Machine-learning estimates (not calculations):

With ML-r2SCAN, we obtain for MnNb$_{14}$Al intermetallic (space group P4/mmm, tetragonal) an average interband ε₂ between 800 and 2500 nm of 58.4.
Calculations on Au$_{4}$ZnGa$_{5}$ intermetallic (space group R3m, rhombohedral) with ML-r2SCAN yield an average interband ε₂ between 800 and 2500 nm of 52.2.
With ML-r2SCAN, we obtain for La$_{15}$In$_{3}$Ga$_{2}$Rh$_{20}$ intermetallic (space group C2, monoclinic) an average interband ε₂ between 800 and 2500 nm of 38.3.
Calculations on palladium copper antimonide (Pd$_{4}$CuSb) (space group Cmmm, orthorhombic) with ML-r2SCAN yield an average interband ε₂ between 800 and 2500 nm of 31.3.
Calculations on Nb$_{3}$CrW$_{2}$ intermetallic (space group Cmmm, orthorhombic) with ML-r2SCAN yield an average interband ε₂ between 800 and 2500 nm of 45.3.
Calculations on Ca$_{5}$RhAu$_{4}$ intermetallic (space group P4/mmm, tetragonal) with ML-r2SCAN yield an average interband ε₂ between 800 and 2500 nm of 18.9.
Calculations on Y$_{5}$LaIn$_{6}$ intermetallic (space group Cmmm, orthorhombic) with ML-r2SCAN yield an average interband ε₂ between 800 and 2500 nm of 32.1.
With ML-r2SCAN, we obtain for Ca$_{2}$Cu$_{5}$Al$_{4}$ intermetallic (space group Fmmm, orthorhombic) an average interband ε₂ between 800 and 2500 nm of 41.4.
Calculations on lanthanum platinum carbide (LaPt$_{6}$C$_{2}$) (space group P6/mmm, hexagonal) with ML-r2SCAN yield an average interband ε₂ between 800 and 2500 nm of 27.3.
Calculations on Nb$_{3}$PdAu intermetallic (space group I4mm, tetragonal) with ML-r2SCAN yield an average interband ε₂ between 800 and 2500 nm of 43.1.
With ML-r2SCAN, we obtain for Mg$_{2}$Hf$_{5}$ intermetallic (space group I4/mmm, tetragonal) an average interband ε₂ between 800 and 2500 nm of 42.1.
Calculations on Zr$_{2}$Co$_{3}$Cu$_{4}$ intermetallic (space group Fmmm, orthorhombic) with ML-r2SCAN yield an average interband ε₂ between 800 and 2500 nm of 46.5.
With ML-r2SCAN, we obtain for BCo$_{17}$Ga$_{9}$Ge$_{2}$Pd$_{2}$ (space group P4/nmm, tetragonal) an average interband ε₂ between 800 and 2500 nm of 34.6.
Calculations on Al$_{4}$CaPtYZn$_{3}$ (space group R-3m, rhombohedral) with ML-r2SCAN yield an average interband ε₂ between 800 and 2500 nm of 28.8.
With ML-r2SCAN, we obtain for Y$_{2}$Cu$_{17}$ intermetallic (space group Fm-3m, cubic) an average interband ε₂ between 800 and 2500 nm of 51.3.
Calculations on Ta$_{2}$VRh intermetallic (space group Fm-3m, cubic) with ML-r2SCAN yield an average interband ε₂ between 800 and 2500 nm of 61.3.
With ML-r2SCAN, we obtain for Y$_{2}$CuAu$_{3}$Pd$_{4}$ intermetallic (space group P-4m2, tetragonal) an average interband ε₂ between 800 and 2500 nm of 35.6.
Calculations on Ca2MgGa2 (space group C2/m) with ML-r2SCAN yield an average interband ε₂ between 800 and 2500 nm of 27.8.
With ML-r2SCAN, we obtain for Y$_{2}$Ni$_{3}$ZnGa$_{4}$ intermetallic (space group P-4m2, tetragonal) an average interband ε₂ between 800 and 2500 nm of 35.9.
With ML-r2SCAN, we obtain for niobium cobalt silicide (Nb$_{2}$CoSi$_{2}$) (space group C2/m, monoclinic) an average interband ε₂ between 800 and 2500 nm of 39.5.
With ML-r2SCAN, we obtain for MgNi$_{2}$Cu intermetallic (space group C2/m, monoclinic) an average interband ε₂ between 800 and 2500 nm of 35.4.
With ML-r2SCAN, we obtain for scandium ruthenium gallium silicide (Sc$_{3}$RuGa$_{3}$Si$_{2}$) (space group R3, rhombohedral) an average interband ε₂ between 800 and 2500 nm of 25.7.
Calculations on Cu$_{2}$Ga$_{3}$PPt (space group R3m, rhombohedral) with ML-r2SCAN yield an average interband ε₂ between 800 and 2500 nm of 28.3.
With ML-r2SCAN, we obtain for Sr$_{2}$Cu$_{3}$In$_{4}$Sn intermetallic (space group C2/m, monoclinic) an average interband ε₂ between 800 and 2500 nm of 33.9.
With ML-r2SCAN+rVV10, we obtain for PSc$_{8}$Se$_{3}$Te$_{4}$ (space group R-3m, rhombohedral) an average interband ε₂ between 800 and 2500 nm of 17.0.
With ML-r2SCAN, we obtain for Au$_{6}$Mo$_{5}$Y intermetallic (space group Immm, orthorhombic) an average interband ε₂ between 800 and 2500 nm of 46.2.
Calculations on V$_{2}$Pd$_{9}$Ga intermetallic (space group P4/mmm, tetragonal) with ML-r2SCAN yield an average interband ε₂ between 800 and 2500 nm of 51.5.
With ML-r2SCAN, we obtain for barium iridium germanide (Ba$_{2}$Ir$_{5}$Ge$_{4}$) (space group Fmmm, orthorhombic) an average interband ε₂ between 800 and 2500 nm of 27.3.
Calculations on yttrium platinum antimonide (YPtSb$_{6}$) (space group P4/mmm, tetragonal) with ML-r2SCAN yield an average interband ε₂ between 800 and 2500 nm of 52.3.
Calculations on calcium yttrium scandium oxide (CaYSc$_{4}$O$_{8}$) (space group P-1, triclinic) with ML-r2SCAN yield an average interband ε₂ between 800 and 2500 nm of 2.8.
With ML-r2SCAN, we obtain for Ba$_{2}$Ca$_{3}$Au$_{2}$ intermetallic (space group C2/m, monoclinic) an average interband ε₂ between 800 and 2500 nm of 31.9.
Calculations on BaMg$_{2}$ZnCu$_{2}$ intermetallic (space group I4/mcm, tetragonal) with ML-r2SCAN yield an average interband ε₂ between 800 and 2500 nm of 39.7.